## Ba2TlF7 (space group P4/mcc)
ML-r2SCAN results
infrared intensity IIR of the strongest IR-active phonon: 446 km/mol

## Ca1 Ge2 Mg1 O6 (space group #146)
ML-r2SCAN results
infrared intensity IIR of the strongest IR-active phonon: 1672 km/mol

## Cd1 Co1 Ge2 O6 (space group #4)
ML-r²SCAN+U and HSE06 results
infrared intensity IIR of the strongest IR-active phonon: 818 km/mol

## Po1 Se3 Tl2 (space group #11)
ML-r²SCAN+rVV10 and r²SCAN results
infrared intensity IIR of the strongest IR-active phonon: 526 km/mol